Hf3Si2 (space group P4/mbm), neutral Si vacancy, Si-rich conditions | ML-r2SCAN | energy of formation: 3.55 eV
B14Be2Hf9In2 (space group P4/mmm), neutral In vacancy, In-rich conditions | ML-r2SCAN | energy of formation: 0.36 eV
CaN3ScTi (space group P3112), neutral N vacancy, N-rich conditions | ML-r2SCAN | energy of formation: 2.90 eV
Gd7InN2 (space group P4/mmm), neutral N vacancy, N-rich conditions | ML-r2SCAN | energy of formation: 3.90 eV
Fe3O7Yb2 (space group P63/mmc), neutral O vacancy, O-rich conditions | ML-PBEsol | energy of formation: 3.20 eV
FeSi2Y (space group Pnma), neutral Y vacancy, Y-rich conditions | ML-r2SCAN | energy of formation: 3.90 eV
antiperovskite Mg3NSb, neutral N vacancy, N-rich conditions | ML-r2SCAN | energy of formation: 3.57 eV
Ge2MgSe12Te2Zn (space group P21), neutral Se vacancy, Se-rich conditions | ML-r2SCAN | energy of formation: 0.75 eV
BaIn(YO3)F2 (space group P63/m), neutral Ba vacancy, Ba-rich | ML-r2SCAN | energy of formation: 10.22 eV
CGe4Rh3Ta2Zn (space group P4/mmm), neutral C vacancy, C-rich conditions | ML-r2SCAN | energy of formation: -0.39 eV
Gd2O5Si (space group C2/c), neutral Gd vacancy, Gd-rich conditions | ML-r2SCAN | energy of formation: 13.77 eV
PdSr2W (space group R3m), neutral Sr vacancy, Sr-rich conditions | ML-r2SCAN | energy of formation: 1.87 eV